Values estimated by a neural network for materials that may not exist (not simulated directly):

We ran ML-r2SCAN+rVV10 on ZrRb₂As₂ in P4̄m2, no. 115 and found that its modulus of elasticity in shear is 10.7 GPa.